Rough figures, taken from calculations and perturbed at random

| Crystal | Symmetry | Case | Method | Remark | Result |
|---|---|---|---|---|---|
| monoclinic HfO2 | - | Mg substituting for Hf paired with an extra F atom between lattice sites at nearest-neighbour distance | approximate HSE06 | Mg_Hf–F_i(-1) can rearrange into a lower defect; Mg_Hf–F_i can rearrange into a lower defect; F_i can rearrange into a lower defect | binding energy (positive if they attract) (Mg_Hf(0) + F_i(-1) → Mg_Hf–F_i(-1)) 1.51 eV |
| cubic Sc2O3 | Ia-3 | nearest-neighbour pair of one Mg atom in place of a host Sc atom and a single O vacancy | approximate HSE06 | at or just beyond a band edge in HSE06 | ε(-1/-2) above the valence band maximum 5.93 eV |
| monoclinic ZrO2 | P21/c | Mg on Zr's site next to a vacancy of O | approximate HSE06 | the host may rearrange around Mg_Zr–v_O(+2) | energy of the +2/0 transition above the valence band top 0.84 eV |
| α-quartz SiO2 | - | complex of a germanium atom occupying a silicon site and substitutional tin on the silicon sublattice | approximate HSE06 | - | binding energy of the neutral pair 0.22 eV |